None of the values below was calculated or measured; each is a machine-learned estimate of what the named method would yield. Some random noise has been added.

The surrogate r2SCAN result for the minimum segregation energy (interface minus semiconductor interior, at the most favourable site) of an extra Hf atom between lattice sites at the buried interface of Pt2Ge-covered Si(111) (remark: an idealized interface) is about -2.3 eV.
Surrogate HSE06 predicts the defect-pair binding energy for Hf at an interstitial site adjacent to N substituting for S in bulk 2H-WS2 (remark: all defects neutral) to be about 2.8 eV.
For an extra Pd atom between lattice sites at the interface of Si(001) with an overlayer of Cr3Ga (remark: an idealized interface), we find the surrogate r2SCAN segregation energy (negative when the best interface site is more stable than a site inside the semiconductor) to be -2.2 eV.
If you need the relaxed separation energy per unit area for Mo(110) on AlPO4(10-12) (berlinite structure) with 1.0e15 B atoms per square centimetre between them (remark: not checked against measurements), surrogate r2SCAN gives 0.7 J/m2.
At the surrogate r2SCAN level, the interfacial work of separation (both surfaces relaxed, impurity retained by the one that binds it more strongly) for the Pd(001)/TiO2(110) (rutile structure) junction incorporating B at a dose of 2.6e14 cm^-2 (remark: not checked against measurements) is 0.9 J/m².
In surrogate r2SCAN, the interfacial segregation energy (energy at the preferred interface site, taking the semiconductor interior as zero) associated with an extra Cu atom between lattice sites at the interface of TaNi2 on SiGe(001) (remark: an idealized interface) is -1.6 eV.
For an interface between Ti and Si(001) containing a single Zn interstitial (remark: an idealized interface), the bulk-to-interface segregation energy at the surrogate r2SCAN level of theory is -1.9 eV.
The surrogate r2SCAN number for the relaxed adhesion energy (work per area to split the interface, minimized over which surface keeps the impurity) of the RuAl(110)/TiC(001) (rock salt structure) interface after the addition of 13.4 atoms/nm² of S (remark: not checked against measurements) is about 1.9 J/m².
With surrogate HSE06, the defect-defect binding energy for one Re atom in place of a host Si atom directly beside substitutional Ge in Si (Fd-3m) (remark: all defects neutral) is about -0.1 eV.
According to surrogate r2SCAN+rVV10, the relaxed separation work (lower of the values for leaving the impurity on the film or on the substrate) for the Mo(110)/ZrO2(001) (tetragonal zirconia structure) boundary decorated with Cl at 8.9 atoms per nm² (remark: this method failed a lab check: a work of adhesion's change between two substrates) equals 0.47 J/m2.
The interfacial dopant segregation energy obtained with surrogate r2SCAN for substitutional B on the Si site sitting between the Pt2Si film and the SiGe(110) surface (remark: an idealized interface) is 0.18 eV.
Based on surrogate r2SCAN+rVV10, the interfacial work of separation for CoAl(110) in contact with rhombohedral MoB2-type MoB2(01-12) across an interface containing 12.4 atoms/nm² of H (remark: this method has passed no lab check, and failed one on pairs that react) is estimated at 2.3 J/m2.
The predicted stepwise interstitial binding energy for a single vanadium interstitial trapped by a vacancy decorated with four Mg on adjacent substitutional sites in Ge (Fd-3m) (remark: all defects neutral), using surrogate HSE06, is 2.08 eV.
